Neither calculated nor measured, every value below is a machine-learned model's estimate of what the named method would find. Some random noise has been added.

For an overlayer of La(111) on CrB-type TaB(111) with 9.8e14 N atoms per square centimetre at the buried interface (remark: this method has passed no lab check, and failed one on pairs that react), the relaxed work of separation expected from estimated r²SCAN+rVV10 is about 2.3 J m-2.
For a complex of Ga-site Ru and Sb-site P in gallium antimonide-I, the binding energy (positive if they attract) (between neutral defects) at the estimated HSE06 level of theory is about 0.0 eV.
The estimated HSE06 prediction for the binding energy for neutral pair from neutral constituents (energy released on pairing) of Ca on Ge's site next to S on Si's site in zinc-blende SiGe (F-43m, an ordered alloy) is 3.1 eV.
The estimated HSE06 interstitial-to-cluster binding energy for a vacant site bordered by four Zn in substitutional positions in diamond cubic Si with one Pd atom in an interstitial position attached (remark: all defects neutral) is about 2.46 eV.
Estimated r2SCAN puts the segregation energy per atom (most stable interface position minus a position inside the semiconductor) for one Ta atom in an interstitial position at the interface that Ge(111) forms with Zr₅Ge₃ (Mn5Si3 type) (remark: an idealized interface) at about -3.5 eV.
Question: For the C-on-Si substitution located at the SiGe(001)/Os boundary (remark: an idealized interface), what is the segregation energy per dopant atom in estimated r2SCAN? Answer: -0.79 eV.
The separation energy per unit area (after relaxation, impurity kept on the side that minimizes the energy) for Pd(111) in contact with HfO₂(111) (baddeleyite type) across an interface containing C at an areal density of 13.3 nm^-2 (remark: not checked against measurements), according to estimated r2SCAN, is about 0.2 J m-2.
The estimated HSE06 data give the pair binding energy (neutral defects, positive means attraction) for the (Ru_Ga + Cl_As) complex in cubic gallium arsenide as about 0.4 eV.
With exchange and correlation described by estimated HSE06, the E_bind (positive if bound) for neutral defects for Nb on a lattice site next to the Fe interstitial in diamond-cubic Ge (Fd-3m, No. 227) is about 1.27 eV.
For the best-site segregation energy for an interface between WSi₂ and SiGe(110) containing As occupying one Si site (remark: an idealized interface), the estimated r2SCAN value is -1.2 eV.
Question: For substitutional S sitting between the Pd film and the SiGe(001) surface (remark: an idealized interface), what is the interfacial dopant segregation energy in estimated r2SCAN? Answer: -2.1 eV.
Estimated HSE06 | a Mo dopant on a W site adjacent to an interstitial Ni atom in 2H-tungsten disulfide (P6_3/mmc, #194) | pairing energy (positive = bound) for neutral pair from neutral constituents | 0.9 eV
The short answer is that the estimated r2SCAN interfacial work of separation (both surfaces relaxed, impurity retained by the one that binds it more strongly) for a film of Pb(001) on tugarinovite-type WO₂(111) with Cr impurities at 1.1e15 cm⁻² at the interface (remark: not checked against measurements) is 1.5 J m-2.
This section concerns one Al atom in an interstitial position held at the vacancy-dopant cluster C4V in Ge, whose attachment energy (one extra neutral interstitial joining a neutral cluster, positive if bound) in estimated HSE06 is 6.04 eV.
With the estimated HSE06 functional, the Eb for neutral defects (energy cost of separating the pair) for the (Ba(Si) + Be(Ge)) complex in zinc-blende Si0.5Ge0.5 (F-43m, no. 216, modeled as an ordered alloy) works out to 1.60 eV.
Estimated HSE06 predicts the E_b (neutral defects, > 0 is attractive) for a complex of an interstitial Cu atom and substitutional Cu in diamond-cubic Ge (Fd-3m) to be 1.45 eV.
Q: What is the estimated HSE06 binding energy (drop in energy from two distant neutral defects to one neutral pair) for Hf on the W sublattice adjacent to Ti substituting for W in monolayer WSe₂? A: about 0.9 eV.
